At the ML-DFT (r2SCAN) level, BaAsO3 (Pm-3m) shows a localised surface plasmon Q factor (−ε_1/ε_2) for 633 nm light of 0.29.
According to ML-DFT (r2SCAN), rubidium tetrafluorozincate (Pbam) has an electron polaron effective mass of 1.43 mₑ.
According to ML-DFT (r2SCAN), Sr3Ag8Bi (R3m) has an ε_2^inter(0.5 eV) of 74.
According to ML-r2SCAN shifted to the HSE06 gap, La15TlO24 (C2) has a direct-transition absorption onset at α = 10 × 10⁴ cm⁻¹ of 4.65 eV.